Machine-learning estimates, not calculations

fluorite-type CaF2, Ca-vacancy-assisted migration of Ca-site Sc, -1 charge state by ML-predicted r2SCAN -> migration barrier 2.55 eV
rutile SnO2 in P4_2/mnm, complex of a Ni atom occupying a Sn lattice site and the O self-interstitial (Ni_{Sn}–O_{i}) by ML-predicted HSE06 -> binding energy (positive if they attract) (Fermi level at the conduction band's bottom) 0.28 eV
4H-SiC, Cu diffusing interstitially, neutral by ML-predicted HSE06 -> migration barrier 1.24 eV
monoclinic HfO2 in P21/c, Ti on Hf's site next to interstitial Na by estimated HSE06 (remark: shallow levels aren't counted) -> transition level above valence band (+2/+1) 0.23 eV
corundum (Al2O3), complex of a C atom occupying an Al lattice site and an interstitial Cl atom (C_{Al}–Cl_{i}) by estimated HSE06 -> binding energy (positive if they attract) (C_Al(-1) + Cl_i(-1) → C_Al–Cl_i(-2)) 2.7 eV
GaN, complex of a Li atom occupying a Ga lattice site and an Y atom occupying a Ga lattice site (LiGa–YGa) by estimated HSE06 (remark: shallow levels aren't counted) -> transition level above valence band (-1/-2) 1.25 eV
AlAs, complex of a Ta atom occupying an Al lattice site and an interstitial Co atom (Ta_{Al}–Co_{i}) by ML-predicted HSE06 -> binding energy (positive if they attract) (Ta_Al(0) + Co_i(+1) → Ta_Al–Co_i(+1)) 0.36 eV
rutile TiO2 in P4_2/mnm, complex of a F atom occupying an O lattice site and a Hf atom occupying a Ti lattice site (FO–HfTi) by ML-predicted HSE06 -> binding energy (positive if they attract) (F_O(0) + Hf_Ti(0) → F_O–Hf_Ti(0)) -0.1 eV